Neural-network predictions for materials that may not exist (not simulated directly).

ML-r2SCAN+rVV10 run on LiBe2InTe4 (space group I-42m) finished: mean lattice thermal conductivity with one isotope of each element at 300 K by the Boltzmann equation in r2SCAN = 11 W/(m K)
ML-HSE06 + SOC run on InAs/InGaP (75% In) heterojunction, strained to InP (001) (remark: this method failed a lab check) finished: electron barrier from the first layer into the second = 0.5 eV